Machine-learning estimates, not calculations

Calculations on P-421c Pd4S(100) on P63/mmc Zr(0001) with ML-r2SCAN+rVV10 yield a work of separation of 4.7 J/m².

With ML-r2SCAN+rVV10, we obtain for the Li(110) (Im3̄m)/V₃Sb(100) (Pm3̄n) interface a work of separation of 1.9 J/m².